ML-r2SCAN predicts that Ga2PdZr (space group Pnma, orthorhombic) has a reflectance at a wavelength of 633 nm of 56 %.

ML-r2SCAN predicts that ZnNi3Mg2Y3 (space group Amm2, orthorhombic) has a reflectance at a wavelength of 633 nm of 60 %.

ML-r2SCAN predicts that PtTi4Fe (space group Cmmm, orthorhombic) has a reflectance at a wavelength of 633 nm of 61 %.

ML-r2SCAN gives Ga3Fe3CoGe3Rh2 (space group F-43m, cubic) a reflectance at a wavelength of 633 nm of 54 %.